Wherever a method is named below, the value is a machine-learned estimate of what it would give, not a calculation or measurement. Some random noise has been added.

With ML-estimated DFT (r2SCAN), the interface segregation energy (referenced to the dopant inside the semiconductor, negative if the best interface site attracts it) for an interface between ZrSi2 and Ge(111) containing substitutional Be on the Ge site (remark: an idealized interface) is -1.0 eV.
For the Be-on-Si substitution at the Si(111) face beneath a layer of TiGe2 (C54) (remark: an idealized interface), the best-site segregation energy (interface minus semiconductor interior) expected from ML-estimated DFT (r2SCAN) is -1.87 eV.
For the segregation energy (negative when the best interface site is more stable than a site inside the semiconductor) for a single Bi atom replacing Si at the buried interface of SiO2-covered SiGe3(001) (remark: an idealized interface; a learned potential made the glass), the ML-estimated DFT (r2SCAN) value is about -0.2 eV.
We report the ML-estimated DFT (r2SCAN) bulk-to-interface transfer energy (dopant energy at the best interface site minus that in the semiconductor) for one B atom in place of a host Ge atom at the Ge(110) face beneath a layer of Tl (hcp) (remark: an idealized interface) as -0.25 eV.
Turning to MoNi3 on Si(110) with Zn substituting for Si at the interface (remark: an idealized interface), the ML-estimated DFT (r2SCAN) segregation energy (best interface site versus semiconductor bulk, negative values favour pile-up) amounts to -1.9 eV.
At the ML-estimated DFT (r2SCAN) level, the interfacial dopant segregation energy for the TiO2/Si(001) heterointerface hosting a substitutional Bi atom (remark: an idealized interface; a learned potential made the glass) is -0.8 eV.
